Estimated by a model fitted to DFT

Calculations on Pm-3n Mo3Si (100)/P4_32_12 ZnP2 (001) with surrogate r2SCAN+rVV10 (remark: this method failed a lab check: work of separation) yield a W_sep of 2.84 J/m2. With surrogate r2SCAN+rVV10, we obtain for P63/mmc TiSe(10-10) on P4/mmm BaNb7O9(001) a W_sep of 0.61 J/m2. With surrogate r2SCAN+rVV10, we obtain for I4/mcm TiSb2(101) on P63/mmc Ti3AlC2(0001) a W_sep of 3.35 J/m2. Calculations on P4/mmm TiAl (101)/Fm-3m ZrC (100) with surrogate r2SCAN+rVV10 yield a W_sep of 2.47 J/m2. With surrogate r2SCAN+rVV10, we obtain for Fm-3m TiN (100)/Pm-3m YPd3 (111) a W_sep of 1.96 J/m2. With surrogate r2SCAN+rVV10, we obtain for Pm-3m VTc (110)/Fm-3m Na2Te (110) (remark: this method failed a lab check: work of separation) a W_sep of 1.21 J/m2. With surrogate r2SCAN+rVV10, we obtain for Im-3m Mo (110)/Pm-3m LaB6 (111) a W_sep of 3.51 J/m2. Calculations on Fm-3m Tl2PtCl6 (100)/C2/c LiTa3O8 (010) with surrogate r2SCAN+rVV10 yield a W_sep of 0.32 J/m2. With surrogate r2SCAN+rVV10, we obtain for Fm-3m Cu (100)/P6/mmm AlB2 (10-11) a W_sep of 2.91 J/m2. With surrogate r2SCAN+rVV10, we obtain for Pnma Nb2C (100)/P-3m1 HfS2 (0001) (remark: this method failed a lab check: work of separation) a W_sep of 1.86 J/m2. With surrogate r2SCAN+rVV10, we obtain for P2_1 Te2O5 (100)/I4/mmm Th2N2Te (101) a W_sep of 1.95 J/m2. Calculations on F-43m BN (110)/I4/mmm SnF4 (001) with surrogate r2SCAN+rVV10 yield a W_sep of 0.22 J/m2. With surrogate r2SCAN+rVV10, we obtain for Cmcm YSi (010)/Pnma SrH2 (100) (remark: this method failed a lab check: work of separation) a W_sep of 1.13 J/m2. Calculations on Cmcm TiSi2 (010)/Pm-3n Mo3Ga (100) with surrogate r2SCAN+rVV10 yield a W_sep of 4.78 J/m2. With surrogate r2SCAN+rVV10, we obtain for I4/mmm In (110)/Cmc2_1 Rb2S3 (110) (remark: this method failed a lab check: work of separation) a W_sep of 0.32 J/m2. With surrogate r2SCAN+rVV10, we obtain for Cmcm ZrTe5 (010)/P2_1/c BaO2H2 (001) (remark: this method failed a lab check: work of separation) a W_sep of 0.29 J/m2. Calculations on C2/m CuAl (11-2)/P2_1/m NbSe3 (001) with surrogate r2SCAN+rVV10 yield a W_sep of 1.14 J/m2. With surrogate r2SCAN+rVV10, we obtain for Pd (001)/polar orthorhombic hafnia-structured ZrO2 (100) (remark: this method failed a lab check: a work of adhesion's change between two substrates) a W_sep of 1.35 J/m2. Calculations on P6_3/mmc Ru (0001)/I4/mcm Hf2Ge (211) with surrogate r2SCAN+rVV10 yield a W_sep of 4.54 J/m2. Calculations on P21/m MoTe2(001) on P4/mbm RbAlF4(100) with surrogate r2SCAN+rVV10 (remark: this method failed a lab check: work of separation) yield a W_sep of 0.22 J/m2. Calculations on Pm-3m Cu3Au (110)/Fm-3m ZrB12 (110) with surrogate r2SCAN+rVV10 yield a W_sep of 3.57 J/m2. With surrogate r2SCAN+rVV10, we obtain for P63/mmc Ta4AlC3(0001) on Fd-3m LuIr2(100) a W_sep of 4.9 J/m2. Calculations on Cmcm NbB(010) on Pmmn Ag3Sn(001) with surrogate r2SCAN+rVV10 yield a W_sep of 3.22 J/m2. With surrogate r2SCAN+rVV10, we obtain for TiAl(101) on HfSiO4(100) (zircon structure) (remark: this method failed a lab check: a work of adhesion's change between two substrates) a W_sep of 1.24 J/m2.